Machine-learning estimates for known or invented materials (not first-principles results).

crystal; theory; remark; hole barrier from the first layer into the second [eV]
PbHfO3/KNbO3 heterostructure grown on BiScO3(001); an ML model of a dielectric-dependent hybrid + SOC; this method failed a lab check; 0.66
SrHfO3/NaSbO3 on SrTiO3(001); an ML model of a dielectric-dependent hybrid + SOC; this method failed a lab check; 0.44
PbHfO3/SrxCa1−xHfO3 (x = 0.5) heterostructure grown on PrScO3(001); an ML model of a dielectric-dependent hybrid + SOC; this method failed a lab check; 1.27
β-In0.5Ga1.5O3/β-Al0.5In0.25Ga1.25O3 on β-Al0.75Ga1.25O3(−201); an ML model of a dielectric-dependent hybrid + SOC; this method failed a lab check; 0.18
BaTiO3/BiSc0.5Lu0.5O3 on SrTiO3(001); an ML model of a dielectric-dependent hybrid + SOC; this method failed a lab check; -0.88
NaNbO3/CaSn0.25Ti0.75O3 on LaAlO3(001); an ML model of a dielectric-dependent hybrid + SOC; this method failed a lab check; 0.01
LaGa0.75Sc0.25O3/SrSnO3 on SrTiO3(001); an ML model of a dielectric-dependent hybrid + SOC; this method failed a lab check; 0.70
β-Al0.25In0.5Ga1.25O3/β-Ga2O3 heterostructure grown on β-Al1.5Ga0.5O3(010); an ML model of a dielectric-dependent hybrid + SOC; this method failed a lab check; 0.25
β-(AlxGa1−x)2O3 (x = 0.125)/β-Al1.25In0.25Ga0.5O3 heterostructure grown on β-Al0.5Ga1.5O3(010); an ML model of a dielectric-dependent hybrid + SOC; this method failed a lab check; 0.17
β-AlInxGa1−xO3 (x = 0.25)/β-Al0.75In0.5Ga0.75O3 heterostructure grown on β-Al0.75Ga1.25O3(010); an ML model of a dielectric-dependent hybrid + SOC; this method failed a lab check; -0.15
KxNa1−xTaO3 (x = 0.5)/LaxBi1−xGaO3 (x = 0.5) heterostructure grown on LSAT(001); an ML model of a dielectric-dependent hybrid + SOC; this method failed a lab check; -0.93
Sr0.5Pb0.5Hf0.5Ge0.5O3/NaSbO3 on Ba0.5Pb0.5TiO3(001); an ML model of a dielectric-dependent hybrid + SOC; this method failed a lab check; 1.43
LaAlxGa1−xO3 (x = 0.5)/KTaxSb1−xO3 (x = 0.5) heterostructure grown on Ba0.5Pb0.5TiO3(001); an ML model of a dielectric-dependent hybrid + SOC; this method failed a lab check; 0.51
β-Al0.25In0.25Ga1.5O3/β-Al0.75In0.5Ga0.75O3 heterostructure grown on β-AlGaO3(010); an ML model of a dielectric-dependent hybrid + SOC; this method failed a lab check; -0.05
SrGeO3/NaSbO3 heterostructure grown on CaZrO3(001); an ML model of a dielectric-dependent hybrid + SOC; this method failed a lab check; 0.82
Sr0.5Ca0.5SnO3/SrSnO3 on KTaO3(001); an ML model of a dielectric-dependent hybrid + SOC; this method failed a lab check; -0.03